Estimated by a model fitted to DFT

Crystal & Functional & Remark & Work of separation [J m-2] \\
\hline
hexagonal YSi2(10-11) grown on rhombohedral NaHF2(11-20) & ML-predicted r²SCAN+rVV10 & this method failed a lab check: work of separation & 0.67 \\
cubic MgPd(110) grown on orthorhombic Cu2SnTe3(121) & ML-predicted r²SCAN+rVV10 & - & 1.4 \\
cubic YH2(111) grown on trigonal ZrS2(0001) & ML-predicted r²SCAN+rVV10 & this method failed a lab check: work of separation & 1.79 \\
orthorhombic FeAl6(100) grown on tetragonal In(110) & ML-predicted r²SCAN+rVV10 & - & 1.25 \\
cubic Ti3AlC(100) grown on cubic SmRh(100) & ML-predicted r²SCAN+rVV10 & - & 4.16 \\
Ia-3 Pr2O3(110) on P-43m Cu3VS4(110) & ML-predicted r²SCAN+rVV10 & - & 1.31 \\
Fm-3m Ir(100) on Pnma NdGaO3(110) & ML-predicted r²SCAN+rVV10 & this method failed a lab check: work of separation & 1.83 \\
Rh(111)/rock salt-type HfN(110) interface & ML-predicted r²SCAN+rVV10 & this method has passed no lab check, and failed one on pairs that react & 4.48 \\
hexagonal AlB2(10-11) grown on orthorhombic LaInO3(001) & ML-predicted r²SCAN+rVV10 & this method failed a lab check: work of separation & 2.23 \\
monoclinic Cu6Sn5(110) grown on orthorhombic Hf3AlN(001) & ML-predicted r²SCAN+rVV10 & - & 2.66 \\
Pm-3m LiTl(110) on P63/mmc Zr3Al3C5(0001) & ML-predicted r²SCAN+rVV10 & - & 1.52 \\
cubic HfRu(110) grown on cubic ZrN(100) & ML-predicted r²SCAN+rVV10 & - & 2.93 \\
tetragonal TaO2(100) grown on hexagonal NiSb(10-10) & ML-predicted r²SCAN+rVV10 & - & 0.81 \\
hexagonal Lu(10-10) grown on cubic TbTe(100) & ML-predicted r²SCAN+rVV10 & - & 1.57 \\
I4/mcm Hf2Si(001) on Pm-3m YMg(111) & ML-predicted r²SCAN+rVV10 & - & 2.64 \\
cubic YN(100) grown on cubic ZnS(100) & ML-predicted r²SCAN+rVV10 & - & 1.15 \\
orthorhombic SrIn2O4(001) grown on monoclinic CuNbO3(110) & ML-predicted r²SCAN+rVV10 & - & 1.23 \\
hexagonal VB2(10-11) grown on orthorhombic Y3Ge4(001) & ML-predicted r²SCAN+rVV10 & - & 2.66 \\
cubic Si(110) grown on cubic ZnAl2O4(110) & ML-predicted r²SCAN+rVV10 & - & 1.64 \\
P-6m2 WC(10-11) on Fm-3m Co2MnSi(110) & ML-predicted r²SCAN+rVV10 & - & 4.1 \\
orthorhombic NbB(001) grown on hexagonal Cr2AlC(0001) & ML-predicted r²SCAN+rVV10 & - & 4.67 \\
cubic V(100) grown on orthorhombic Rb2P3(111) & ML-predicted r²SCAN+rVV10 & this method failed a lab check: work of separation & 2.4 \\
tetragonal BaS3(100) grown on rhombohedral CaGa2As2(11-20) & ML-predicted r²SCAN+rVV10 & - & 0.91 \\
rhombohedral Ni3C(10-14) grown on monoclinic HfO2(11-1) & ML-predicted r²SCAN+rVV10 & this method failed a lab check: work of separation & 1.76 \\
C2/m Pt3Si(11-1) on Fm-3m Pt(111) & ML-predicted r²SCAN+rVV10 & - & 3.86 \\
monoclinic MgV2O6(10-1) grown on orthorhombic KAuO2(011) & ML-predicted r²SCAN+rVV10 & - & 0.64 \\
rhombohedral B6P(10-11) grown on orthorhombic YAlO3(001) & ML-predicted r²SCAN+rVV10 & - & 2.41 \\
cubic TiW(110) [bcc (110)] grown on cubic HfO2(110) & ML-predicted r²SCAN+rVV10 & this method failed a lab check: work of separation & 2.47 \\
P-3m1 Sb2Te(0001) on R-3m RbLuO2(10-14) & ML-predicted r²SCAN+rVV10 & this method failed a lab check: work of separation & 0.37 \\
rhombohedral Zr3O(0001) grown on hexagonal BeO(0001)A & ML-predicted r²SCAN+rVV10 & this method failed a lab check: work of separation & 3.09 \\
cubic ZnSe(110) grown on cubic Mg2Si(111) & ML-predicted r²SCAN+rVV10 & - & 0.62 \\
cubic CuS2(100) grown on cubic MgRh2O4(100) & ML-predicted r²SCAN+rVV10 & this method failed a lab check: work of separation & 2.02 \\